Calculated results with some random noise added

| Formula | Symmetry | Case | Functional | 3D migration barrier [eV] |
|---|---|---|---|---|
| cubic Pt | No. 225 | migration of the boron interstitial, fcc | approximate r2SCAN | 0.94 |